Properties predicted by machine learning for materials that may not exist:

- Cu₆SnWS₈ (F4̄3m, cubic), temp. 300 K: ML-r2SCAN meta-GGA heat-capacity-weighted anharmonic phonon linewidth as a percentage of frequency 2.42
- SrZrGe2O7 (P21/c), at 300 K: ML-r2SCAN meta-GGA heat-capacity-weighted anharmonic phonon linewidth as a percentage of frequency 2.26
- C₇H₁₈N₂ (Cmc2₁, orthorhombic), temp. 300 K: ML-r²SCAN+rVV10 heat-capacity-weighted anharmonic phonon linewidth as a percentage of frequency 6.68
- SrCa₄Co₂B₂N₆ (P4/ncc, tetragonal), temp. 300 K: ML-r2SCAN meta-GGA heat-capacity-weighted anharmonic phonon linewidth as a percentage of frequency 1.80
- Ba2CdZnO2S2 (P3m1), at 300 K: ML-r2SCAN meta-GGA heat-capacity-weighted anharmonic phonon linewidth as a percentage of frequency 2.53
- gallium tantalate (Pbcn, orthorhombic), temp. 300 K: ML-r2SCAN meta-GGA heat-capacity-weighted anharmonic phonon linewidth as a percentage of frequency 1.92
- Mg₂ZnGe₂O₇ (P4̄2₁m, tetragonal), temp. 300 K: ML-r2SCAN meta-GGA heat-capacity-weighted anharmonic phonon linewidth as a percentage of frequency 2.28
- Zn2AlPaO6 (C2/c), at 300 K: ML-r2SCAN meta-GGA heat-capacity-weighted anharmonic phonon linewidth as a percentage of frequency 2.39
- Cs₆Sn₂Hg₉I₂₆Cl₂ (Cm, monoclinic), temp. 300 K: ML-r2SCAN meta-GGA heat-capacity-weighted anharmonic phonon linewidth as a percentage of frequency 7.90
- Mg₁₄CoMnO₁₆ (P4/mmm, tetragonal), temp. 300 K: ML-r²SCAN+U heat-capacity-weighted anharmonic phonon linewidth as a percentage of frequency 0.86
- NaZnInSe₃ (Cm, monoclinic), temp. 300 K: ML-r²SCAN+rVV10 heat-capacity-weighted anharmonic phonon linewidth as a percentage of frequency 2.63
- Rb₃Gd(PO₄)₂ (P3̄m1, trigonal), temp. 300 K: ML-r²SCAN+U heat-capacity-weighted anharmonic phonon linewidth as a percentage of frequency 5.46